Mg₂LaRh₄Ga₃ (space group P-4m2, No. 115) was studied in ML-r2SCAN meta-GGA, where its ρλ equals 20.6 ×10⁻¹⁶ Ω m².
Ca2MgGa8Cu3 (space group P1) was studied in ML-r2SCAN meta-GGA, where its ρλ equals 16.9 ×10⁻¹⁶ Ω m².
Within ML-r2SCAN meta-GGA, Y₂Rh₄MgSb₃ (space group P-4m2, No. 115) is found to have a ρλ of 20.2 ×10⁻¹⁶ Ω m².
Within ML-r2SCAN meta-GGA, CaCdPd₂P₂ (space group P-3m1, No. 164) is found to have a ρλ of 13.1 ×10⁻¹⁶ Ω m².
Within ML-r2SCAN meta-GGA, SrCr₂Al₃ (space group Cmcm, No. 63) is found to have a ρλ of 44.1 ×10⁻¹⁶ Ω m².
Within ML-r2SCAN meta-GGA, LaZr₅N₅ (space group C2/m, No. 12) is found to have a ρλ of 17.2 ×10⁻¹⁶ Ω m².
OsPt₁₅Si₈ (space group F-43m, No. 216) was studied in ML-r2SCAN meta-GGA, where its ρλ equals 20.1 ×10⁻¹⁶ Ω m².
Within ML-r2SCAN meta-GGA, F₃PdGe₃ (space group C2/m, No. 12) is found to have a ρλ of 32.9 ×10⁻¹⁶ Ω m².
Within ML-r2SCAN meta-GGA, Sr₆Ca₂In₃Ga₉Cu₄ (space group P4mm, No. 99) is found to have a ρλ of 19.8 ×10⁻¹⁶ Ω m².
Cu₁₂MgSi₃ (space group P4/mmm, No. 123) was studied in ML-r2SCAN meta-GGA, where its ρλ equals 9.2 ×10⁻¹⁶ Ω m².
Within ML-r2SCAN meta-GGA, Sr3Ga8 (space group P63/mmc) is found to have a ρλ of 27.7 ×10⁻¹⁶ Ω m².
Ac₄PrTeSe₂ (space group P2/m, No. 10) was studied in ML-r2SCAN meta-GGA, where its ρλ equals 26.2 ×10⁻¹⁶ Ω m².
Within ML-r2SCAN meta-GGA, Y₁₂Fe₆Sb (space group Im-3, No. 204) is found to have a ρλ of 37.5 ×10⁻¹⁶ Ω m².
Ba17In14Si15Ir2Pd4 (space group P4/nmm) was studied in ML-r2SCAN meta-GGA, where its ρλ equals 44.6 ×10⁻¹⁶ Ω m².
Within ML-r2SCAN meta-GGA, Nb₃Ag₁₂As₂C₄Se₁₁ (space group P2₁/m, No. 11) is found to have a ρλ of 68 ×10⁻¹⁶ Ω m².
Ba₆PtAgAu₂ (space group R3, No. 146) was studied in ML-r2SCAN meta-GGA, where its ρλ equals 47.8 ×10⁻¹⁶ Ω m².